Machine-learning estimates, not calculations

Q: What does surrogate HSE06 give for Al on Hf's site next to interstitial vanadium (V, which isn't a vacancy) in monoclinic HfO2 (P21/c)?
A: The binding energy (positive if they attract) (Fermi level at the conduction band's bottom) is 0.18 eV.

Q: What does ML-estimated hybrid DFT (HSE06) give for the complex formed by a gallium-on-silicon substitution and a vanadium-on-silicon substitution in 4H-silicon carbide (P63mc)?
A: The binding energy Eb for neutral pair from neutral constituents (energy released on pairing) is 1.47 eV.